Task: estimate the ML-r2SCAN with HSE06 band edges result for the interface between LaS and AlGaN2(000-1) (remark: this method failed a lab check).
Answer: electron barrier height 2.3 eV

Task: estimate the ML-r2SCAN+rVV10 result for Sr and Sn on each other's sites in SrSnS2 (P21/c) (charge: 0).
Answer: close anti-site pair energy 0.8 eV